tetragonal Cs₂AlTi₂BO₈ (I4̄2d) by ML-r2SCAN shifted to the HSE06 gap → V_d 37.7
C8H7CdFCl6 (P-1) by ML-r2SCAN+rVV10 shifted to the HSE06 gap → V_d 36.6
cubic Yb₂GdFe₅O₁₂ (Ia3̄d) by ML-r2SCAN+U shifted to the HSE06 gap → V_d 20.2
orthorhombic Ra₂Li₈B₅N₉ (Cmc2₁) by ML-r2SCAN shifted to the HSE06 gap → V_d 28.9
orthorhombic GeOF₂ (Aea2) by ML-r2SCAN+rVV10 shifted to the HSE06 gap → V_d 65
orthorhombic SrMn₂NiF₈ (Cmmm) by ML-r2SCAN+U shifted to the HSE06 gap → V_d 65
monoclinic TiTa₄O₁₂ (P2₁/c) by ML-r2SCAN+U shifted to the HSE06 gap → V_d 23.8
rhombohedral C₁₇H₁₈O₃S (R3̄c) by ML-r2SCAN+rVV10 with independent particles and HSE06's gap → V_d 24.0
KCuO2 (Cc) by ML-r2SCAN shifted to the HSE06 gap → V_d 10.8
monoclinic SnP₄O₁₂ (P2₁/c) by ML-r2SCAN+U shifted to the HSE06 gap → V_d 72
monoclinic RbYBr₄ (C2/c) by ML-r2SCAN+rVV10 shifted to the HSE06 gap → V_d 30.6
monoclinic LaRe₂O₈Br (C2/m) by ML-r2SCAN shifted to the HSE06 gap → V_d 19.3
monoclinic LiScU₂O₄Cl₈ (C2) by ML-r2SCAN+rVV10 shifted to the HSE06 gap → V_d 19.2
orthorhombic BGSe (BaGa₄Se₇) (Pnma) by ML-r2SCAN+rVV10 shifted to the HSE06 gap → V_d 10.4
C18H20N6O10 (C2) by ML-r2SCAN+rVV10 shifted to the HSE06 gap → V_d 11.6
tetragonal yttrium oxychloride (YOCl) (P4/nmm) by ML-r2SCAN+rVV10 shifted to the HSE06 gap → V_d 46.2
hexagonal cesium calcium fluoride (CsCaF₃) (P6₃/mmc) by ML-r2SCAN+U shifted to the HSE06 gap → V_d 92
tetragonal ScO(PO₄) (P4/n) by ML-r2SCAN+U+rVV10 shifted to the HSE06 gap → V_d 50.7
trigonal AcInUO₆ (P3̄1c) by ML-r2SCAN+U shifted to the HSE06 gap → V_d 28.9
K4SrYCu6RuO12 (P-1) by ML-r2SCAN+U shifted to the HSE06 gap → V_d 7.0
monoclinic Ti₄V₂H₁₂Cl₁₂O₃ (C2) by ML-r2SCAN+rVV10 shifted to the HSE06 gap → V_d 11.5
monoclinic Rb₃AcSc₃I₃Cl₁₂ (C2/m) by ML-r2SCAN+rVV10 shifted to the HSE06 gap → V_d 20.7
rhombohedral Cs₃Na₃CdCl₈ (R3̄m) by ML-r2SCAN+rVV10 shifted to the HSE06 gap → V_d 44.6
LaYO2Se (P3m1) by ML-r2SCAN shifted to the HSE06 gap → V_d 21.0